- HfS3 (space group #11), neutral sulfur monovacancy (V_S), S-rich: ML-r2SCAN+rVV10 E_form 0.72 eV
- Li4SnS4 (space group Pnma), neutral S vacancy, S-rich: ML-r2SCAN E_form 1.72 eV
- La2NiN3 (space group #71), neutral nitrogen monovacancy (V_N), N-rich: ML-r2SCAN E_form 0.13 eV
- Cr2HfV3C4 (space group R-3m), neutral C vacancy, C-rich: ML-r2SCAN E_form 1.12 eV
- SrCa4Ir (space group #15), neutral calcium monovacancy (V_Ca), Ca-rich: ML-r2SCAN E_form 1.34 eV
- Sc2Ir5SiB2 (space group #127), neutral iridium monovacancy (V_Ir), Ir-rich: ML-r2SCAN E_form 1.82 eV
- Ga3AlN4 (space group I-42m), neutral Al vacancy, Al-rich: ML-r2SCAN E_form 9.48 eV
- C20H24CuOs18O8 (space group #2), neutral carbon monovacancy (V_C), C-rich: ML-r2SCAN+rVV10 E_form 0.56 eV
- Ag2ScAlTe4 (space group #82), neutral tellurium monovacancy (V_Te), Te-rich: ML-r2SCAN E_form 2.73 eV
- C10H12CdN4O4 (space group #2), neutral oxygen monovacancy (V_O), O-rich: ML-r2SCAN+rVV10 E_form 2.94 eV
- ilmenite CoTiO3, neutral oxygen monovacancy (V_O), O-rich: ML-r2SCAN+U E_form 5.76 eV
- Y2SiS (space group #63), neutral yttrium monovacancy (V_Y), Y-rich: ML-r2SCAN E_form 2.32 eV